Formula & Symmetry & Case & Theory & Result \\
\hline
As4 C3 Ti4 & R$\bar{3}$m, No. 166 & (01$\bar{1}$2)-oriented surface & ML-RPBE & adsorption energy of O by RPBE -0.2 eV \\
Ca4GeRh3 & Immm & (103) surface & ML-RPBE & adsorption energy of OH by RPBE -1.6 eV \\